Output of a DFT surrogate for known or invented materials (not calculations)

Calculations on a (1 0 0)-oriented surface of LaTa3O9 (space group Pmmm, orthorhombic) (from the bulk band edges) with ML-r2SCAN+U yield an ionization energy of 6.66 eV.

Calculations on a (2 1 0)-oriented surface of indium monoantimonide (InSb) (space group F-43m, cubic) with ML-r2SCAN meta-GGA yield a surface energy of 0.57 J/m2.

Calculations on Cs6InAs3 (space group P2_1/m, monoclinic) with ML-r2SCAN+rVV10 yield a mean lattice thermal conductivity with one isotope of each element at 300 K by the Boltzmann equation in r2SCAN of 0.36 W/(m K).

Calculations on CrSnF7 (space group R3m, rhombohedral) with ML-r2SCAN+U+rVV10 yield a hole mass of 20.8 m_e.

With ML-r2SCAN+rVV10, we obtain for a (2 1 1)-oriented surface of fcc elemental ruthenium a work function of 4.75 eV.

Calculations on monolayer antimonene on an AuAl2 (111) electrode with ML-r2SCAN+rVV10 with HSE06 band edges (remark: this method failed a lab check) yield an electron barrier of 0.73 eV.

Calculations on Sn5Bi4P (space group Immm) with ML-r2SCAN+rVV10 yield a plasma frequency of 7.09 eV.

Calculations on GeSb2S4 (space group R-3m, rhombohedral) with ML-r2SCAN meta-GGA yield an electronic permittivity of 17.8.

With ML-r2SCAN+rVV10, we obtain for monolayer Bi2Se3 on a TiTe2 electrode a unrelaxed work of separation of 0.25 J/m².

With ML-r2SCAN+rVV10, we obtain for PbGe3O8 (space group P-3m1, trigonal) a predicted band gap of 1.32 eV.

With ML-r2SCAN meta-GGA, we obtain for Ca4LaSnSb3Pt4 (space group P4/mmm, tetragonal) a shear modulus of 35.6 GPa.

Calculations on a film of LaCuO3 (10-14) on RbHoSe2 (0001) with ML-r2SCAN+rVV10 (remark: this method failed a lab check) yield a work of separation of 0.69 J/m².

Calculations on an a-Nb0.6Zr0.4O2.3 gate dielectric on GaN with ML-r2SCAN with hybrid band edges (remark: a learned potential made the glass; this method failed a lab check) yield an electron barrier of 0.90 eV.

With ML-r2SCAN meta-GGA, we obtain for Al9Ga3Ge4Te24 (space group P-1, triclinic) a shear modulus of 9.9 GPa.

Calculations on Pt2GeCa2 (space group I4/mmm, tetragonal) with ML-r2SCAN meta-GGA yield an energy of formation of -0.92 eV/atom.

With ML-r2SCAN meta-GGA, we obtain for amorphous C86B6Al8 at 3.424 g/cm³ (remark: a learned potential made the glass) a static dielectric constant of 11.7.

With ML-r2SCAN meta-GGA, we obtain for a (0 1 0)-oriented surface of SrGaSn5 (space group Cmc2_1, orthorhombic) a work function of 4.04 eV.

Calculations on BaZn2(PO4)2 (space group P-3, trigonal) with ML-r2SCAN meta-GGA yield an electronic permittivity by r2SCAN of 2.60.

With ML-r2SCAN with HSE06 band edges, we obtain for O-site Cl (Cl_O) in Mg6TiO8 (space group Fm-3m, cubic) (remark: further charges may be stable) a transition level above valence band (+1/0) of 4.43 eV.

With ML-r2SCAN+rVV10 with HSE06 band edges, we obtain for Te-site S (S_Te) in CsAg5Te3 (space group P4_2/mnm, tetragonal) (in the growth that favours it most) (remark: further charges may be stable) a formation energy with Fermi level in mid gap of 0.29 eV.

Calculations on Al2SiO5 (space group I4_1/amd, tetragonal) with ML-r2SCAN meta-GGA yield an energy of formation of -3.17 eV/atom.

Calculations on Ba3La6Ce3W2N16 (space group P1, triclinic) with ML-r2SCAN meta-GGA yield a bulk modulus of 110 GPa.

Calculations on amorphous SiO2/HfO2 with an oxide layer of 75% Sc and 25% B with ML-r2SCAN meta-GGA (remark: a learned potential made the glass; this method failed a lab check; the HfO2 is largely crystalline) yield a threshold shift of -0.127 V.

With ML-r2SCAN meta-GGA, we obtain for Li2MgPb (space group P4/m, tetragonal) a phonon-limited resistivity at 300 K of 29.7 μΩ cm.

With ML-r2SCAN meta-GGA, we obtain for the TiC/AlAs (110) metal-semiconductor junction an interface energy of 0.93 J/m².

With ML-r2SCAN+rVV10, we obtain for Pt2BiSb2 (space group R-3m) a predicted band gap of 0.00 eV.

With ML-r2SCAN+rVV10, we obtain for LiAsTeO6 (space group P4_2nm, tetragonal) a bulk modulus of 178 GPa.

With ML-HSE06 hybrid DFT, we obtain for TiTeO4 (space group P-4m2, tetragonal) a predicted band gap of 3.34 eV.

Calculations on Se-site Cl (Cl_Se) in AlSiSe3 (space group P-31m, trigonal) with ML-HSE06 hybrid DFT (remark: further charges may be stable) yield a transition level above valence band (0/-1) of 1.98 eV.

With ML-r2SCANh, we obtain for Al2Si21N14O24 (space group C2/c, monoclinic) a static permittivity of 5.28.

Calculations on amorphous SiO2/HfO2 with a mixed-oxide dipole layer (75% Ge, 25% Ga) with ML-r2SCAN meta-GGA (remark: a learned potential made the glass; this method failed a lab check; the HfO2 is largely crystalline) yield a threshold shift of -0.006 V.

Calculations on Cl vacancy hopping in KHg5Cl11 (space group C2/m, monoclinic) (ion charge: -1, path: the easiest) with ML-r2SCAN+rVV10 on a learned potential's paths yield a migration barrier of 0.65 eV.